Values estimated by a neural network for materials that may not exist (not calculations).

With ML-HSE06, we obtain for the (001) surface plane of C13H10N2O4 in P-1, no. 2 (from the bulk band edges) an ionization potential (IP) of 6.09 eV.
Calculations on the (110) surface of Fe2O(AsO4) in Pnma (from the bulk band edges) with ML-HSE06 yield an ionization potential (IP) of 6.40 eV.
With ML-HSE06, we obtain for the (112) surface plane of Na2Ru2O7 (sodium ruthenium oxide) in C2/m, no. 12 (from the bulk band edges) an ionization potential (IP) of 7.05 eV.
With ML-r2SCAN, we obtain for the (100) surface plane of intermetallic Rb3AgPb4 in Pmmn, no. 59 (from the bulk band edges) an ionization potential (IP) of 3.12 eV.
Calculations on the (10-10) surface of Li2GeW3O8 in P63mc (from the bulk band edges) with ML-HSE06 yield an ionization potential (IP) of 4.92 eV.
With ML-HSE06, we obtain for the (112) surface plane of Fr4O5Te in I4, no. 79 (from the bulk band edges) an ionization potential (IP) of 3.83 eV.
Calculations on the (010) surface of La2(CN2)3 in C2/m (from the bulk band edges) with ML-HSE06 yield an ionization potential (IP) of 5.88 eV.
With ML-HSE06, we obtain for the (01-12) surface plane of GaBO3 (gallium borate) in R-3c, no. 167 (from the bulk band edges) an ionization potential (IP) of 9.84 eV.
Calculations on the (11-20) surface plane of BeTe (beryllium telluride) in P6_3mc, no. 186 (from the bulk band edges) with ML-HSE06 yield an ionization potential (IP) of 5.53 eV.
Calculations on the (023) surface plane of Ba2CaTi2S7 (barium calcium titanium sulfide) in P-1, no. 2 (from the bulk band edges) with ML-HSE06 yield an ionization potential (IP) of 5.91 eV.
With ML-r2SCAN, we obtain for the (001) surface of Ag3AsS4 in I-42m (from the bulk band edges) an ionization potential (IP) of 5.46 eV.
With ML-HSE06, we obtain for the (0001) surface plane of CaAl2S4 (calcium thioaluminate) in P-3m1, no. 164 (from the bulk band edges) an ionization potential (IP) of 5.87 eV.
Calculations on the (010) surface plane of Mg3BaF8 (magnesium barium fluoride) in Cm, no. 8 (from the bulk band edges) with ML-r2SCAN yield an ionization potential (IP) of 8.68 eV.
Calculations on the (100) surface plane of Ba5Mn4Si2Ge2O18 in C2/c, no. 15 (from the bulk band edges) with ML-HSE06 yield an ionization potential (IP) of 4.72 eV.
With ML-r2SCAN, we obtain for the (101) surface of Ba2GdNbO6 in I4/m (from the bulk band edges) an ionization potential (IP) of 3.49 eV.
Calculations on the (001) surface plane of CaBiAgSe3 (calcium bismuth silver selenide) in P2_1/m, no. 11 (from the bulk band edges) with ML-r2SCAN+rVV10 yield an ionization potential (IP) of 5.26 eV.